Estimates from a network trained on simulations for known or invented materials:

We ran ML-r²SCAN+rVV10 with HSE06 band edges on a Se-on-W antisite defect (SeW) in WSeO [No. 187] (remark: further charges may be stable) and found that its transition level above valence band (0/-1) is 0.98 eV.